Source of all values: a machine-learned model estimating the named method's output, not calculations or measurements. Some random noise has been added.

For S on P's site next to Te on P's site in zinc-blende GaP (F-43m), the binding energy Eb (neutral pair from neutral constituents, energy cost of separating the pair) expected from ML-predicted HSE is 0.52 eV.
Using ML-predicted HSE, we find that the binding energy (positive if they attract) (between neutral defects) for Y on Ce's site next to interstitial Co in ceria (CeO2) (Fm-3m) is about 0.88 eV.
Within ML-predicted HSE, the binding energy (energy cost of separating the pair) for neutral defects for the tellurium-manganese pair (Te_O–Mn_Hf) in HfZrO₄ (HZO) (Pc, ordered alloy) comes to 3.3 eV.
The ML-predicted HSE value of the binding energy Eb for neutral defects (positive if bound) for the Sr_Zn–Ta_i pair in wurtzite zinc oxide (No. 186) is 0.5 eV.
For a system consisting of a defect pair of a vacancy on the P sublattice and substitutional Au on the Ga site (V<sub>P</sub>–Au<sub>Ga</sub>) in zinc-blende GaP (F-43m), the ML-predicted HSE binding energy (positive if they attract) (between neutral defects) is about 3.0 eV.
